## NaAgSc2Se4 in R-3m
ML-DD-RSH-CAM with spin-orbit coupling results
predicted electronic band gap: 2.16 eV

## O2 Te1 in P4₂/mbc, (110)-oriented surface, from the bulk band edges
ML-DFT-HSE06 results
ionization potential: 6.79 eV

## bilayer VOBr2
ML-r2SCAN+rVV10 results
remark: this method failed a lab check
interlayer separation energy: 0.235 J/m^2

## Bi2FeHfO6 in P21/c, Bi migration by the interstitial mechanism, charge: 1, path: the easiest
ML-r2SCAN on a learned potential's paths results
activation barrier for hopping: 0.85 eV

## LiOH (001) covered by CdP₂ (100)
ML-r2SCAN+rVV10 with HSE06 band edges results
VBM of CdP₂ relative to LiOH: 2.74 eV

## Y7Ru3 in P63mc
ML-DFT-r2SCAN results
remark: without LO-TO splitting
maximum zone-center phonon frequency (no LO-TO splitting): 187 cm^-1

## Li (110)/rock salt-structured KCl (110) stack
ML-r2SCAN+rVV10 with HSE06 band edges results
electron Schottky barrier: 1.05 eV

## CdS (0001) covered by Rh₂Ge
ML-DFT-r2SCAN results
interfacial energy: 0.98 J/m^2

## Al₂O₃/In₂O₃-doped SnO₂ glass (6.8 mol% Al₂O₃ and 6.2 mol% In₂O₃)
ML-r2SCAN+rVV10 results
remark: a learned potential made the glass
density ρ: 6.34 g/cc

## SrZnSe2 in P-4m2
ML-r2SCAN+rVV10, without spin-orbit coupling, averaged at 300 K, over all directions results
average effective mass of holes: 0.94 m₀

## CoAl₂O₄ (100) covered by SnF₄ (001)
ML-r2SCAN+rVV10 with HSE06 band edges results
VBM of SnF₄ relative to CoAl₂O₄: -3.39 eV

## Pb (111)/fluorite-structured SrF₂ (110) stack
ML-r2SCAN+rVV10 results
remark: this method failed a lab check
work of separation (WoS): 0.31 J/m^2

## Cr5 Ta1 in P4/mmm
ML-DFT-r2SCAN results
plasma frequency ωp: 3.58 eV

## B3 Mg2 Rh5 in P4/mbm
ML-DFT-r2SCAN results
incompressibility: 202 GPa

## Cl4 Li1 Rh1 in C2/m
ML-DFT-HSE06 results
predicted electronic band gap: 2.90 eV

## ZnO (10-10) covered by Ru₂P
ML-r2SCAN with HSE06 band edges results
remark: this method failed a lab check
electron Schottky barrier: 0.05 eV